Approximate values: calculated results with some random noise added.

Result for diffusion of interstitial manganese in rhombohedral YOF (q = +2, unpaired electrons: 5) (remark: In r2SCAN the search met a form with two or more host atoms on other elements' sites, 2.6 eV under the path's top), approximate r2SCAN meta-GGA level, E$_{m}$ (3D, upper bound): about 3.27 eV.
Approximate HSE06 + spin-orbit coupling predicts the ΔE$_{v}$ (Al$_{0.75}$Ga$_{0.25}$As$_{0.8125}$Sb$_{0.1875}$ relative to In$_{0.1875}$Al$_{0.8125}$As) for Al0.75Ga0.25As0.8125Sb0.1875/In0.1875Al0.8125As on InP(001) to be 0.2 eV.
The vacancy–solute binding energy (positive values indicate attraction) that approximate r2SCAN meta-GGA assigns to iridium-vacancy-assisted migration of iridium-site platinum in fcc Ir is 0.13 eV.
Approximate HSE06 hybrid DFT | an aluminum–carbon defect pair (AlGe–CGe) in diamond-cubic Ge (Fd$\bar{3}$m) | binding energy of the complex (positive = bound) for neutral pair from neutral constituents | 0.98 eV
Evaluating the ΔE$_{v}$ (HfSSe relative to PdS$_{2}$) for PdS2 on HfSSe (remark: this method failed a lab check: barrier for holes) with approximate r2SCAN+rVV10 with HSE06 band edges gives 0.45 eV.
Within the approximate r2SCAN+rVV10 with HSE06 band edges approximation, the ΔE$_{c}$ (ZrNI relative to BiTeI) for ZrNI/BiTeI bilayer takes the value 1.0 eV.
We report the approximate HSE06 + spin-orbit coupling ΔE$_{v}$ (Ge relative to Si$_{0.15625}$Ge$_{0.8125}$Sn$_{0.03125}$) for Ge/Si0.15625Ge0.8125Sn0.03125 on Ge(001) as about 0.15 eV.
Result for PtSe$_{2}$/MoS$_{2}$ bilayer, approximate r2SCAN+rVV10 with HSE06 band edges level, ΔE$_{c}$ (PtSe$_{2}$ relative to MoS$_{2}$): about -0.34 eV.
Property: binding energy of the complex (positive = bound) for neutral pair from neutral constituents; system: a boron–boron defect pair (BC–BC) in 4H-SiC; approximate HSE06 hybrid DFT value: about 1.58 eV.
As for H as an interstitial at the interface of In0.25Ga0.75As on GaAs(001) (1.56×10¹⁴ per cm²), the segregation energy from bulk GaAs with approximate HSE06 hybrid DFT comes out at about -0.1 eV.
Modelling a fluorine–silicon defect pair (FO–SiGa) in InGaZnO$_{4}$ (P2/m, ordered mixed crystal) with approximate r2SCAN meta-GGA, one finds that the binding energy of the complex (positive = bound) for $\mathrm{F_{O}}$ (q = +1) + $\mathrm{Si_{Ga}}$ (q = +1) ⇌ ($\mathrm{F_{O}}$–$\mathrm{Si_{Ga}}$) (q = +2) is about -0.04 eV.
Approximate HSE06 hybrid DFT puts the trap depth E$_{c}$ − E$_{t}$ (2+/+) for a carbon–copper defect pair ($\mathrm{C_{O}}$–$\mathrm{Cu_{i}}$) in α-quartz SiO$_{2}$ (P3$_{2}$21) at 6.9 eV.
For the E$_{m}$ in the (0 0 1) plane for He migration by the interstitial mechanism in MoS2 (P63/mmc, bulk 2H, charge 0), the approximate r2SCAN meta-GGA value is about 1.1 eV.
The approximate HSE06 hybrid DFT prediction for the interfacial segregation energy (Ge bulk reference) of Zn_Ge or Zn_Si at the Ge/Si(111) interface (impurity sheet density 1.95×10¹⁴ cm⁻²) is 0.12 eV.
With the approximate HSE06 hybrid DFT functional, the binding energy of the complex (positive = bound) for $\mathrm{In_{Sn}}$ (q = -1) + $\mathrm{In_{Sn}}$ (q = -1) + h⁺ ⇌ ($\mathrm{In_{Sn}}$–$\mathrm{In_{Sn}}$) (q = -1) for an indium–indium defect pair (InSn–InSn) in romarchite (SnO) works out to about 0.39 eV.
Going by approximate r2SCAN+rVV10 with HSE06 band edges, the Schottky barrier Φ$_{n}$ for tetragonal Cu$_{2}$WS$_{4}$(001) covered by tetragonal CuMnAs(001) (remark: this method failed a lab check: a barrier's change between two metals on one substrate) should be 0.5 eV.
